compound  space group  theory  result
Y2PtAuAl  Imm2  ML-DFT (r2SCAN)  solar absorptance at zero transmittance 39 %
Sr2Pd3CuGe4  Pmc2_1  ML-DFT (r2SCAN)  interband ε2 at 1.25 eV 25
Al0.0625Ga0.9375As0.3125P0.6875/In0.4375Ga0.5625P on GaAs(001)  -  ML-HSE06 with spin–orbit coupling  estimated band gap Eg of Al0.0625Ga0.9375As0.3125P0.6875 1.7 eV
SrCa3O8  I422  ML-DFT (r2SCAN)  13 component of the elastic stiffness tensor in Voigt notation 55 GPa
ZrZnBPd  P31m  ML-DFT (r2SCAN)  reflectance at 550 nm 48 %
In3CrTe6  P-31m  ML-r²SCAN+rVV10  magnetic energy difference ΔE = E_other − EFM (lowest-energy other order) -5 meV per magnetic atom
BiGaSe3  P2_1/m  ML-r²SCAN+rVV10  V/N 29 Å³ per atom
Ba6In3Ag4Ge9Au8  P4mm  ML-DFT (r2SCAN)  smallest principal Drude plasma energy ħω_p 2.3 eV